# Learned estimates of DFT results for known or invented materials (not calculations)

ML-r2SCAN meta-GGA gives K₂Na₃Ca₅As₅ (I4mm, tetragonal) an estimated band gap Eg of 1.44 eV.
ML-r2SCAN+rVV10 predicts that La₄OSb₂ (I4/mmm, tetragonal) has an estimated band gap Eg of 0.00 eV.
ML-r2SCAN meta-GGA gives Ca₆Hf₃Ta₅N₁₄ (P3̄m1, trigonal) an estimated band gap Eg of 0.00 eV.
ML-r2SCAN meta-GGA predicts that Ca₂SnO₂S₂ (C2/m, monoclinic) has an estimated band gap Eg of 2.86 eV.